Estimated by a model fitted to DFT

According to ML-estimated r2SCAN+rVV10, MgSe(100) covered by V(110) (remark: this method failed a lab check: work of separation) has a work of separation of 1.67 J/m².

According to ML-estimated r2SCAN+rVV10, YB12(100) covered by Nb3Ge(100) has a work of separation of 5.34 J/m².

According to ML-estimated r2SCAN+rVV10, ThRh3(111) covered by Mo2C(101) has a work of separation of 3.85 J/m².

At the ML-estimated r2SCAN+rVV10 level, Lu2Si2O7(110) covered by TaS3(10-1) (remark: this method failed a lab check: work of separation) shows a work of separation of 0.38 J/m².

At the ML-estimated r2SCAN+rVV10 level, the Cu3Au(111)–B-terminated Ta2B(001) (CuAl2 structure) interface (remark: this method has passed no lab check, and failed one on pairs that react) shows a work of separation of 3.41 J/m².

At the ML-estimated r2SCAN+rVV10 level, P4/mmm NbIr(101) on P63/mmc WSe2(0001) (remark: this method failed a lab check: work of separation) shows a work of separation of 1.21 J/m².

At the ML-estimated r2SCAN+rVV10 level, BaSb2O6(11-20) covered by TiO2(100) (P42/mnm) shows a work of separation of 1.04 J/m².

According to ML-estimated r2SCAN+rVV10, AgScSe2(10-12) covered by TaO2(110) (remark: this method failed a lab check: work of separation) has a work of separation of 0.88 J/m².

According to ML-estimated r2SCAN+rVV10, Cu3TaS4(100) covered by TmN(100) has a work of separation of 1.13 J/m².

At the ML-estimated r2SCAN+rVV10 level, Cu2HgSiTe4(001) covered by Ni3Se2(10-11) (remark: this method failed a lab check: work of separation) shows a work of separation of 0.94 J/m².

At the ML-estimated r2SCAN+rVV10 level, LiZnP(110) covered by ScSe(100) (remark: this method failed a lab check: work of separation) shows a work of separation of 0.93 J/m².

At the ML-estimated r2SCAN+rVV10 level, Ca2SnO4(010) covered by SrMg(111) (remark: this method failed a lab check: work of separation) shows a work of separation of 2.57 J/m².